Rough figures, taken from calculations and perturbed at random

Crystal; Symmetry; System; Theory; Remark; Result
wurtzite GaN; -; complex of a fluorine interstitial and interstitial hydrogen; approximate HSE06; "F_i–H_i can rearrange into a lower defect; F_i can rearrange into a lower defect"; binding energy with the Fermi level at the conduction band's bottom 0.6 eV
α-Al2O3; -; nearest-neighbour pair of Zr substituting for Al and the N_O substitutional defect; approximate HSE06; -; stabilization energy of the pair in N_O(0) + Zr_Al(+1) → N_O–Zr_Al(+1) -0.11 eV
monoclinic HfO2; P21/c; Al_Hf substitutional defect and substitutional Lu on the Hf site side by side; approximate HSE06; the host may rearrange around Al_Hf–Lu_Hf(0); neutral-state association energy 1.43 eV
quartz (SiO2); P3221; nearest-neighbour pair of C at a site normally held by O and the C-on-O substitution; approximate HSE06; -; fixed-charge binding energy for C_O(-1) + C_O(0) → C_O–C_O(-1) 4.1 eV
4H-SiC; P63mc; Cl on C's site next to Si on C's site; approximate HSE06; -; fixed-charge binding energy (q = +3) 0.6 eV
wurtzite AlN; -; Ti on the Al sublattice next to a single Zr atom replacing Al; approximate HSE06; -; binding energy (positive if they attract) (Ti_Al(0) + Zr_Al(0) → Ti_Al–Zr_Al(0)) 0.29 eV
A-La2O3; -; nearest-neighbor pair of nitrogen on the oxygen site and germanium substituting for lanthanum; approximate HSE06; some electrons of Ge_La–N_O(-4) may be the host's own; binding energy when E_F lies at the conduction band's bottom -0.08 eV